* orthorhombic Ti₃B₄ (001)/cubic lead telluride (100) interface: ML-r2SCAN+rVV10 (remark: this method failed a lab check) interfacial work of separation 1.8 J m⁻²
* Sc-Mg-Co compound Sc₃MgCo (P2₁/m): ML-DFT (PBEsol) ΔE_f -0.2 eV per atom